Approximate values from a learned model for materials that may not exist (not calculations).

- GdSc₁₅O₂₄ (space group Pm): ML-r2SCAN+U, with HSE06's ε∞ total (electronic + ionic) dielectric constant 18.9
- Be5Ag2SnS5O4 (space group P-1): ML-DFT (r2SCAN) total (electronic + ionic) dielectric constant 11.2
- InSbSe₃ (space group R3m): ML-r2SCAN and r2SCAN+rVV10 total (electronic + ionic) dielectric constant 61.2
- Ac2InAlO6 (space group R-3): ML-DFT (r2SCAN) total (electronic + ionic) dielectric constant 27.1